Approximate values: calculated results with some random noise added.

When the 2D heterostructure CF/MgAl2Se4 (remark: this method failed a lab check: barrier for holes) is treated with approximate r2SCAN+rVV10 with HSE06 band edges, the valence band offset (bottom layer relative to the top layer) is 3.34 eV.
Using approximate r2SCAN+rVV10 with HSE06 band edges, we find that the conduction band offset (film relative to the substrate) for F-43m InP(111)B on Fddd RuGa2(001) is about 0.0 eV.
This section concerns chlorine replacing oxygen next to silicon replacing gallium in β-Ga2O3, whose energy of the lowest-lying structure found with net charge +2 and pair distance 4.49 Å, referenced to the closest pair in approximate r²SCAN is -0.73 eV.
Evaluating the conduction band offset (film relative to the substrate) for a GeAsSe(001) (Pnna)/CaMoO4(001) (I41/a) stack with approximate r2SCAN+rVV10 with HSE06 band edges gives -0.57 eV.
With the approximate HSE functional, the energy barrier for three-dimensional migration for diffusion of interstitial hydrogen in bixbyite Y2O3 (q = +1) works out to about 1.09 eV.
In approximate r²SCAN, the mean segregation energy ΔE_seg per point defect associated with the Cu Σ3(112) GB with two C interstitials (sites 1 and 2) is about 0.1 eV.
For the interface of Ge on Si(001), approximate HSE gives the conduction band offset (Ge relative to Si) as 0.28 eV.
For the metastable E_CBM - E(1−/2−) of gallium replacing aluminum next to yttrium replacing aluminum in alpha-Al2O3, approximate HSE yields about 1.47 eV.
Our approximate r2SCAN (VASP, unrelaxed, k points: 4, spin orbit: False) estimate of the change in n-type Schottky barrier height for a-Ti0.50Si0.50/Si interface model 17 with Sn_Si in plane 3 (site 1, 4 Si in the first shell) is -0.1 eV.
The value we adopt for the approximate r2SCAN (VASP, relaxed, k points: 4, spin orbit: False) E_seg relative to the bulk of a-Ti0.50Si0.50/Si interface model 14 with Sb_Si in plane 5 (site 1, 4 Si in the first shell) is -0.29 eV.
For a system consisting of diffusion of copper-site zinc via copper vacancies in Cu, the approximate r²SCAN E_f^vac is 1.08 eV.
For diffusion of rhodium-site tungsten via rhodium vacancies in Rh, the approximate r²SCAN impurity-vacancy binding energy (positive for attraction) is 0.0 eV.
Estimated metastable E(4+/3+) - E_VBM for Hf on Ga's site next to S on O's site in beta-Ga2O3 (C2/m) (approximate r²SCAN): about -0.09 eV.
For reference, the approximate r2SCAN+rVV10 with HSE06 band edges conduction band offset (film relative to the substrate) for a PbTe(100) (Fm-3m)/ZnGa2S4(100) (I-4) stack is -1.4 eV.
With the approximate r²SCAN functional, the binding energy E_b ((H_i–H_i)^•• from H_i^• + H_i^•, positive = bound) for interstitial hydrogen next to interstitial hydrogen in zinc selenide (ZnSe) works out to -0.6 eV.
This section concerns the Ge/Si(001) heterojunction with S on an interfacial Ge or Si site (sheet concentration of 1.69×10¹⁴ atoms/cm²), whose ΔE (substituting for Ge in Ge atomic layer 2, relative to the main interface site) in approximate r²SCAN is about 0.06 eV.
